Q: What does ML-r²SCAN+rVV10 give for BiAlSeBr4 (space group I-4)?
A: The hole effective mass m_p* is 7.5 mₑ.

Q: What does ML-r2SCAN give for CsIn2F7 (space group Cmmm)?
A: The hole effective mass m_p* is 6.0 mₑ.